# Properties predicted by machine learning

With ML-r²SCAN, we obtain for MnCo₄Tc₃ (space group I4/mmm, #139) a magnetisation of 0.191 T. Calculations on HfTiVCuTe6 (space group Cmcm) with ML-r²SCAN yield a cohesive energy of 3.96 eV/atom. Calculations on Mg₇Ge₁₂ (space group Pbam, #55) with ML-r²SCAN yield an interband ε2 (5 eV) of 6.12. With ML-r²SCAN, we obtain for Ag₂MgSc (space group P4/mmm, #123) a lowest plasma frequency of 5.45 eV. With ML-r²SCAN, we obtain for Cu₂Sc₃ (space group P4/mbm, #127) a permittivity at 633 nm (ε1) of -8.0. Calculations on Ni₂Ag₃Ca₂ (space group C2/m, #12) with ML-r²SCAN (remark: probably metallic, and in good metals electrons carry most of the heat) yield a minimum lattice thermal conductivity of 0.630 W/(m K). Calculations on CuTa₃ (space group Cmmm, #65) with ML-r²SCAN yield a spin polarisation of current of -2 %. With ML-r2SCAN+rVV10 shifted to the HSE06 gap, we obtain for B₁₀H₁₈N₄O₂ (space group P2₁2₁2, #18) a refractive index at 589 nm of 1.65. With ML-r2SCAN+rVV10, we obtain for a neutral vacancy on the tellurium sublattice in Ba₂Te₂Se₅ (space group Imma, #74) a change of the net moment by a vacancy of -0.003 μB. Calculations on Ga₃Rh₂La (space group Cmcm, #63) with ML-r²SCAN yield an interband ε2 (1.5 eV) of 22.6. Calculations on HfAlSrN₃ (space group P2₁, #4) with ML-r²SCAN yield a hydrostatic bulk modulus of 132 GPa. Calculations on NiOsCr (space group C2/m, #12) with ML-r²SCAN yield a bulk over shear modulus of 1.84.